Compound & Space group & Case & Functional & Result \\
\hline
Pd₂V₂S₄O₂₁ & Pmna & - & ML-HSE & estimated energy band gap 2.35 eV \\
hafnium titanium nitride Hf₃Ti₂N₆ & R-3m & single Hf ↔ Ti site swap, charge: 0 & ML-r²SCAN & site-exchange energy for two neighboring atoms -0.39 eV \\